{"compound": "ZrMn9Al19", "space_group": "Fd-3m", "method": "ML-DFT (PBEsol)", "shear modulus [GPa]": 92}
{"compound": "NbC on AlGaAs2(110)", "method": "ML-r2SCAN meta-GGA", "interfacial energy σ [J m-2]": 0.9}
{"compound": "film of barium bismuthate (111) on titanium nitride (100)", "method": "ML-r²SCAN+rVV10", "remark": "this method failed a lab check", "interface separation energy [J m-2]": 2.4}
{"compound": "amorphous Ge36Te23Ti21Nb20 oxide", "method": "ML-r²SCAN+rVV10", "remark": "a learned potential made the glass", "density ρ [g/cm^3]": 4.4}
{"compound": "Nb3B2 (100) deposited on thorium dioxide (110)", "method": "ML-r²SCAN+rVV10 with HSE06 band edges", "remark": "this method failed a lab check", "Schottky barrier Φ_n [eV]": 1.8}
{"compound": "WHf on amorphous SiO2", "method": "ML-r2SCAN meta-GGA", "remark": "a learned potential made the glass", "rigid work of separation [J m-2]": 3.0}
{"compound": "In0.75Ga0.25As0.4375P0.1875Sb0.375/In0.3125Ga0.6875As0.3125Sb0.6875 on GaSb(001)", "method": "ML-HSE06 + spin-orbit coupling", "remark": "this method failed a lab check", "valence band offset (first layer relative to the second layer) [eV]": -0.2}
{"compound": "MnBe4ZnCo6Rh", "space_group": "P1", "method": "ML-r2SCAN meta-GGA", "E_form [eV atom⁻¹]": -0.2}